Neural-network predictions.

According to ML-r²SCAN+U, Sr3CrSi2O9 in C2/m, #12 has a CBM effective mass of 4.5 m_e. At the ML-r²SCAN+rVV10 with HSE06 band edges level, the MgAl2C2(0001)/SiO2(100) [P4_12_12] interface shows a valence band offset ΔEv (positive if lower in SiO2) of 3.83 eV. At the ML-r2SCAN meta-GGA level, Cr2Si in P3m1, #156 shows a predicted band gap Eg of 0.00 eV. According to ML-HSE06 hybrid DFT, a (10-1) slab of LuCrOS2 in C2/m, #12 (from the bulk band edges) has an ionization potential (IP) of 5.69 eV.